amorphous Si80Bi10Ni6Ti4 oxide
functional: ML-r2SCAN with HSE06's shift
remark: a learned potential made the glass; this method failed a lab check
estimated Tauc gap: 4.9 eV

Bi(0001)/Hf-ended SrHfO3(101)
functional: ML-r2SCAN+rVV10
remark: this method failed a lab check
separation work: 0.5 J/m2

interface between Hf4CuSi4 and GaAs(110)
functional: ML-r²SCAN
interfacial energy: 0.8 J/m2

CaGeO4Sr (I4/mmm)
functional: ML-HSE06
heat of formation: -2.5 eV atom⁻¹

film of rhombohedral InF3(0001) on orthorhombic Ag2SO4(001)
functional: ML-r2SCAN+rVV10 with HSE06 band edges
ΔEv (InF3 relative to Ag2SO4): -3.7 eV

Y12SnSi4Te28 (P1)
functional: ML-r2SCAN+rVV10
heat of formation: -1.1 eV atom⁻¹

amorphous La2O3–Al2O3–ZrO2 (37.6 mol% La2O3, 33.3 mol% Al2O3, 29.1 mol% ZrO2)
functional: ML-r²SCAN
remark: a learned potential made the glass
low-frequency dielectric constant: 19

rubidium strontium tin oxide Rb2SrSnO4 (I-4), Sn on the Rb site (Sn(Rb))
functional: ML-HSE06
remark: further charges may be stable
(+1/0) donor level above the valence band: 3.5 eV

Be6N4OSr (10-10) surface (P63/m)
functional: ML-r²SCAN
surface energy: 1.4 J/m2

ordered W0.5Mo0.5S2 (Pmma), H in an interstitial position (H(i))
functional: an ML model of the study of a defect (r2SCAN+rVV10, against HSE06's band edges)
remark: further charges may be stable
defect formation energy at mid-gap under the most favorable growth conditions: 2.1 eV

amorphous SiO2–MgO–Al2O3 (71.9 mol% SiO2, 24 mol% MgO, 4.2 mol% Al2O3)
functional: ML-r2SCAN with HSE06's shift
remark: a learned potential made the glass; this method failed a lab check
estimated Tauc gap: 6.4 eV

interface between VB and Ge(110)
functional: ML-r2SCAN with HSE06 band edges
remark: this method failed a lab check
Ec − EF at the interface: 0.5 eV